Machine-learning estimates, not calculations

Formula	System	Method	Binding energy for (Mn_Si-Sn_Si) (q = 0) formed from Mn_Si (q = 0) + Sn_Si (q = 0) (positive = bound) [eV]
sinoite (disilicon dinitride oxide)	Sn_Si-Mn_Si pair	ML-HSE06 hybrid DFT	0.17